# Neural-network predictions for materials that may not exist (not simulated directly)

compound; theory; remark; electron barrier [eV]
amorphous Y0.7La0.3O0.91N0.39 on 4H-SiC; ML-r²SCAN with hybrid band edges; "a learned potential made the glass; this method failed a lab check"; -0.37
interface between P₀.₈Mg₀.₂O₁.₄ and GaN; ML-r²SCAN with hybrid band edges; "a learned potential made the glass; this method failed a lab check"; 4.49
interface between Ge₀.₃Sn₀.₇O₂ and ML WSe₂; ML-r²SCAN with hybrid band edges; "a learned potential made the glass; this method failed a lab check"; -1.81
amorphous Ba0.6Zr0.4S1.02As0.25 on GaN; ML-r²SCAN with hybrid band edges; "a learned potential made the glass; this method failed a lab check"; 1.02
amorphous Ta0.9Be0.1O2.35 on monolayer WSe2; ML-r²SCAN with hybrid band edges; "a learned potential made the glass; this method failed a lab check"; 0.28
interface between Mg₂Sc₂O₅ and Ge₇Sn; ML-r²SCAN with hybrid band edges; "a learned potential made the glass; this method failed a lab check"; 3.13
amorphous Hf0.9Sc0.1O1.95 on GaAs; ML-r²SCAN with hybrid band edges, after melting in r²SCAN; this method failed a lab check; 2.08
interface between Ti₀.₈Be₀.₂O₁.₈ and Si; ML-r²SCAN with hybrid band edges; "a learned potential made the glass; this method failed a lab check"; 0.15
interface between Zr₀.₄Ge₀.₆O₂ and InAlAs₂; ML-r²SCAN with hybrid band edges; "a learned potential made the glass; this method failed a lab check"; 1.16
amorphous Hf1O1.22N0.52 on 3C-SiC; ML-r²SCAN with hybrid band edges; "a learned potential made the glass; this method failed a lab check"; 1.74
interface between InTaO₄ and ML MoSe₂; ML-r²SCAN with hybrid band edges; "a learned potential made the glass; this method failed a lab check"; 0.25
amorphous Hf0.8Al0.2O1.38N0.35 on GaN; ML-r²SCAN with hybrid band edges; "a learned potential made the glass; this method failed a lab check"; 1.45
amorphous Al0.9Sn0.1O1.55 on Si3Ge; ML-r²SCAN with hybrid band edges; "a learned potential made the glass; this method failed a lab check"; 1.03
amorphous AlYO3 on GaN; ML-r²SCAN with hybrid band edges; "a learned potential made the glass; this method failed a lab check"; 1.90
interface between B₀.₉Dy₀.₁O₁.₅ and GaN; ML-r²SCAN with hybrid band edges; "a learned potential made the glass; this method failed a lab check; 4f levels left out"; 4.24
interface between Mg₀.₉La₀.₁O₀.₆₄N₀.₂₇ and 4H-SiC; ML-r²SCAN with hybrid band edges; "a learned potential made the glass; this method failed a lab check"; -0.96